These calculated values have been blurred a little, so none is exact

α-quartz SiO2 (P3221), one C atom in place of a host Si atom immediately neighbouring an interstitial Na atom by approximate HSE06 (remark: the host may rearrange around C_Si–Na_i(-1); C_Si–Na_i can rearrange into a lower defect) → E(0/-1) − E_VBM 6.47 eV
orthorhombic Si2N2O, Si vacancy by approximate HSE06 (remark: the host may rearrange around v_Si(-2); v_Si can rearrange into a lower defect) → 0/-2 thermodynamic level (from VBM) 2.32 eV
wurtzite GaN, vacancy on the N sublattice and C substituting for Ga on neighbouring sites by approximate HSE06 (remark: C_Ga–v_N can rearrange into a lower defect; at or just beyond a band edge in HSE06) → E(0/-1) − E_VBM 2.93 eV
cubic BAs, vacant arsenic site by approximate HSE06 (remark: v_As(0) can rearrange into a lower defect; v_As(-1) can rearrange into a lower defect) → 0/-1 ionization level above the VBM 0.97 eV
rock-salt MgO, Li on Mg's site next to Na on Mg's site by approximate HSE06 → ε(0/-1) − E_V 1.33 eV
monoclinic ZrO2, Sr-on-Zr substitution next to Cl at a site normally held by O by approximate HSE06 → transition level above valence band (+4/+3) 0.23 eV
bixbyite Y2O3, nearest-neighbor pair of a missing O atom and Ca on the Y site by approximate HSE06 → +1/0 charge-state transition energy above the VBM 3.76 eV
monoclinic HfO2 (P21/c), nearest-neighbor pair of an yttrium atom occupying a hafnium site and substitutional nitrogen on the oxygen sublattice by approximate HSE06 (remark: the host may rearrange around N_O–Y_Hf(+2); the host may rearrange around N_O–Y_Hf(+1)) → +2/+1 level, VBM-referenced 1.23 eV
α-Al2O3 (R-3c), La on Al's site next to Zn on Al's site by approximate HSE06 (remark: La_Al–Zn_Al(+3) may not be converged; the host may rearrange around La_Al–Zn_Al(+2); the host may rearrange around La_Al–Zn_Al(+3)) → E(+3/+2) − E_VBM -0.26 eV
4H-SiC (P63mc), B in place of one C atom paired with a B_Si substitution by approximate HSE06 → (0/-1) level measured from the valence band maximum 1.76 eV
zircon-type ZrSiO4, N_O substitution beside La in place of one Zr atom by approximate HSE06 → transition level for +1/0 relative to the VBM 2.04 eV
ZB GaAs, gallium replacing an arsenic atom beside beryllium on the gallium site by approximate HSE06 → (0/-1) level measured from the valence band maximum 0.63 eV